Estimates for ideal, clean interfaces

Pm-3n W(100) on P63/mmc Ti2AlC(0001) by surrogate r2SCAN+rVV10 → work of separation 5.3 J/m²